Estimates from a network trained on simulations for known or invented materials

Ag, rhodium dissolved at low concentration by ML-r2SCAN -> E$_{sol}$ relative to the pure solute element 0.8 eV
Pd (#217), germanium dissolved at low concentration by ML-r2SCAN -> E$_{sol}$ relative to the pure solute element -1.5 eV